Learned estimates of DFT results for materials that may not exist (not calculations).

scandium niobium bromide (ScNb₂Br₂) [Immm, no. 71], (103) surface plane; ML-r2SCAN; meta-GGA (r2SCAN) adsorption energy for *F: -1.93 eV
RbMgH3 [P63/mmc], (10-11) surface, from the bulk band edges; ML-r2SCAN; IP: 3.92 eV
non-crystalline 57Al₂O₃·35La₂O₃·8Ta₂O₅; ML-r2SCAN+rVV10 (remark: a learned potential made the glass); mass density (ρ): 4.98 g/cm3
amorphous Si82Ta14Zr4 oxynitride with 12% N; ML-r2SCAN with HSE06's shift (remark: a learned potential made the glass; this method failed a lab check); estimated optical band gap (Tauc): 4.59 eV
ordered Mg₀.₅Hg₀.₅Mn₃Se₄ [Pmn2₁, no. 31]; ML-r2SCAN+rVV10; B0: 50.3 GPa
non-crystalline Ti₀.₅₃Si₀.₄₂Sc₀.₀₅O₁.₄₃₆N₀.₃₅₉; ML-r2SCAN (remark: a learned potential made the glass); formation energy per atom: -2.56 eV atom⁻¹
tantalum trialuminide (TaAl₃) [R3̄m, no. 166], (0001) surface plane; ML-r2SCAN; surface energy: 1.52 J m⁻²
Hg3Se2S [Imm2]; ML-r2SCAN; formation energy from the elements: -0.25 eV atom⁻¹
LaPtCd₂ intermetallic [Cmcm, no. 63], La vacancy diffusion, path: the easiest; ML-r2SCAN+rVV10 on a learned potential's paths; E_mig: 1.68 eV
AlB₂(101̄2) on a RbSmS₂(101̄4) substrate; ML-r2SCAN+rVV10 with HSE06 band edges (remark: this method failed a lab check; 4f levels left out); n-type SBH: 0.89 eV
HfGa3 [I4/mmm], (110) surface; ML-r2SCAN; work function Φ: 4.15 eV
junction between β-Al₀.₅In₀.₂₅Ga₁.₂₅O₃ and β-Al₁.₅In₀.₂₅Ga₀.₂₅O₃ on β-Al₀.₅In₀.₅GaO₃(2̄01); an ML model of a dielectric-dependent hybrid+SOC (remark: this method failed a lab check); valence band offset (first layer relative to the second layer): 0.37 eV
R-3m Sb2Te3(0001) on Pca21 CoAsS(010); ML-r2SCAN+rVV10 with HSE06 band edges; valence band offset (film relative to the substrate): 0.84 eV
ErMg₂ Laves phase(112̄0) surface; an ML model of the study of adsorption in HSE06+D4 (starting from r2SCAN's structures); F adsorption energy (HSE06+D4): -3.10 eV
Zr₅Si₃/3C-SiC(110) Schottky contact; ML-r2SCAN; interface energy per unit area: 2.10 J m⁻²
junction between MgS₁₋ₓTeₓ (x = 0.375) and Hg₀.₅Zn₀.₅Se₀.₆₈₇₅Te₀.₃₁₂₅ on CdS(001); ML-HSE06+SOC (remark: this method failed a lab check); conduction band offset (second layer relative to the first layer): -1.49 eV